Crystal	Functional	Remark	Modulus of elasticity [GPa]
a-Ni<sub>38</sub>Ca<sub>37</sub>Pt<sub>25</sub>	ML-r2SCAN	a learned potential made the glass; the modulus is about 15% above a fully relaxed glass's	54
non-crystalline Ge<sub>36</sub>Sb<sub>42</sub>Se<sub>22</sub>	ML-r²SCAN+rVV10	a learned potential made the glass	37.4